Surrogate-model predictions for known or invented materials.

ML-r2SCAN+rVV10 with HSE06 band edges predicts that Co(0001) on MgO(001) (rock salt structure) has an electron Schottky barrier of 3.6 eV.

ML-r2SCAN+rVV10 with HSE06 band edges gives CuAu(101) on GaN(10−10) (wurtzite structure) an electron Schottky barrier of 1.6 eV.

ML-r2SCAN+rVV10 with HSE06 band edges gives Os(0001) on a BP(110) substrate an electron Schottky barrier of 1.4 eV.

ML-r2SCAN+rVV10 with HSE06 band edges gives CuAu(101) on a LaAlO$_{3}$(11−20) substrate an electron Schottky barrier of 1.8 eV.

ML-r2SCAN+rVV10 with HSE06 band edges gives Cr(110) on a LaOCl(001) substrate an electron Schottky barrier of 1.4 eV.

ML-r2SCAN+rVV10 with HSE06 band edges predicts that CuZn(110) on ZnO(10−10) (wurtzite structure) has an electron Schottky barrier of 0.3 eV.

ML-r2SCAN+rVV10 with HSE06 band edges gives AgMg(110) on a Sr-ended SrHfO$_{3}$(101) substrate an electron Schottky barrier of 2.2 eV.

ML-r2SCAN+rVV10 with HSE06 band edges predicts that Al(111) on an YVO$_{4}$(100) substrate has an electron Schottky barrier of 0.2 eV.

ML-r2SCAN+rVV10 with HSE06 band edges gives CuAu(101) on a KBr(110) substrate an electron Schottky barrier of 2.5 eV.

ML-r2SCAN+rVV10 with HSE06 band edges predicts that Ru(0001) on a Mg-ended KMgF$_{3}$(001) substrate has an electron Schottky barrier of 4.7 eV.

ML-r2SCAN+rVV10 with HSE06 band edges gives Pd(001) on a polar orthorhombic hafnia-structured HfO$_{2}$(100) substrate an electron Schottky barrier of 2.5 eV.

ML-r2SCAN+rVV10 with HSE06 band edges predicts that W(110) on a LiGaO$_{2}$(010) substrate has an electron Schottky barrier of 1.1 eV.

ML-r2SCAN+rVV10 with HSE06 band edges gives Pt$_{3}$Sn(111) on an YF$_{3}$(001) substrate an electron Schottky barrier of 5.0 eV.

ML-r2SCAN+rVV10 with HSE06 band edges predicts that CuPd(110) on an YAlO$_{3}$(001) substrate has an electron Schottky barrier of 3.9 eV.

ML-r2SCAN+rVV10 with HSE06 band edges predicts that CuAu(101) on a MgTiO$_{3}$(0001) substrate has an electron Schottky barrier of 2.5 eV.

ML-r2SCAN+rVV10 with HSE06 band edges predicts that Ru(0001) on a KBr(110) substrate has an electron Schottky barrier of 2.1 eV.

ML-r2SCAN+rVV10 with HSE06 band edges gives Rh(111) on MgO(110) (rock salt structure) an electron Schottky barrier of 3.4 eV.

ML-r2SCAN+rVV10 with HSE06 band edges gives Ga(010) on YF3(111) (β-YF3 structure) an electron Schottky barrier of 4.1 eV.

ML-r2SCAN+rVV10 with HSE06 band edges predicts that Bi(0001) on a layered boron nitride-structured BN(0001) substrate has an electron Schottky barrier of 2.9 eV.

ML-r2SCAN+rVV10 with HSE06 band edges gives Ta(110) on Li3PO4(110) (lithiophosphate structure) an electron Schottky barrier of 3.6 eV.

ML-r2SCAN+rVV10 with HSE06 band edges gives In(101) on a Sb$_{2}$O$_{3}$(100) substrate an electron Schottky barrier of 1.0 eV.

ML-r2SCAN+rVV10 with HSE06 band edges gives Li(110) on a Ta$_{2}$O$_{5}$(110) substrate an electron Schottky barrier of 0.5 eV.

ML-r2SCAN+rVV10 with HSE06 band edges predicts that Ta(110) on a HfSiO$_{4}$(101) substrate has an electron Schottky barrier of 2.7 eV.

ML-r2SCAN+rVV10 with HSE06 band edges gives Cu(001) on a rutile-structured TiO$_{2}$(101) substrate an electron Schottky barrier of 0.4 eV.

ML-r2SCAN+rVV10 with HSE06 band edges predicts that V(110) on a SnO$_{2}$(110) substrate has an electron Schottky barrier of -0.5 eV.

ML-r2SCAN+rVV10 with HSE06 band edges gives Co(0001) on a SnO$_{2}$(100) substrate an electron Schottky barrier of -0.2 eV.

ML-r2SCAN+rVV10 with HSE06 band edges gives Tl(0001) on a SrMoO$_{4}$(112) substrate an electron Schottky barrier of 0.8 eV.

ML-r2SCAN+rVV10 with HSE06 band edges gives Al(111) on a SnO2-ended BaSnO$_{3}$(001) substrate an electron Schottky barrier of -0.5 eV.

ML-r2SCAN+rVV10 with HSE06 band edges predicts that Fe(110) on a Sn-ended SrSnO$_{3}$(010) substrate has an electron Schottky barrier of 0.6 eV.

ML-r2SCAN+rVV10 with HSE06 band edges gives Pt3Sn(111) on Al-ended LiAlO2(101) (γ-LiAlO2 structure) an electron Schottky barrier of 3.7 eV.

ML-r2SCAN+rVV10 with HSE06 band edges predicts that Ta(110) on SnO(001) (litharge structure) has an electron Schottky barrier of -0.1 eV.

ML-r2SCAN+rVV10 with HSE06 band edges gives Ga(010) on a Pb-ended PbTiO$_{3}$(100) substrate an electron Schottky barrier of 1.4 eV.